Machine-learning estimates, not calculations

ML-estimated HSE run on Ge-I, substitutional molybdenum dopant neighboring a substitutional aluminum dopant finished: binding energy (positive if they attract) (Al_Ge(-1) + Mo_Ge(0) → Al_Ge–Mo_Ge(-1)) = 0.23 eV